Task: estimate the ML-DFT-r2SCAN result for LiTbS2 [R-3m] (at 300 K).
Answer: lattice thermal conductivity (c) 1.5 W/(m K)

Q: What does ML-DFT-r2SCAN give for BaMnSeS [R3m] (at 300 K)?
A: The lattice thermal conductivity (c) is 2.3 W/(m K).

Task: estimate the ML-DFT-r2SCAN result for KLiAu2O4 [P-3m1] (at 300 K).
Answer: lattice thermal conductivity (c) 2.8 W/(m K)

Q: What does ML-DFT-r2SCAN give for NaMgVO4 [Cmcm] (at 300 K)?
A: The lattice thermal conductivity (c) is 4 W/(m K).

Task: estimate the ML-DFT-r2SCAN result for SnO(SO4) [C2/c] (at 300 K).
Answer: lattice thermal conductivity (c) 2.0 W/(m K)

Q: What does ML-DFT-r2SCAN give for Rb2Ga2Sb2O7 [P-3m1] (at 300 K)?
A: The lattice thermal conductivity (c) is 1.1 W/(m K).

Task: estimate the ML-DFT-r2SCAN result for Nb2ZnCu2MoO7F9 [Cc] (at 300 K).
Answer: lattice thermal conductivity (c) 2.0 W/(m K)

Q: What does ML-DFT-r2SCAN give for Ba9Na2Bi2Sb2O20 [Cmce] (at 300 K)?
A: The lattice thermal conductivity (c) is 1.2 W/(m K).

Q: What does ML-r2SCAN+U give for Rb2CrO3 [Cmce] (at 300 K)?
A: The lattice thermal conductivity (c) is 1.1 W/(m K).

Q: What does ML-DFT-r2SCAN give for Zr2Rh2GaSb [I-42d] (at 300 K)?
A: The lattice thermal conductivity (c) is 10 W/(m K).

Task: estimate the ML-DFT-r2SCAN result for GaCrS3 [P4/nbm] (at 300 K).
Answer: lattice thermal conductivity (c) 16 W/(m K)

Task: estimate the ML-DFT-r2SCAN result for Be2PO3N [Pmmn] (at 300 K).
Answer: lattice thermal conductivity (c) 50 W/(m K)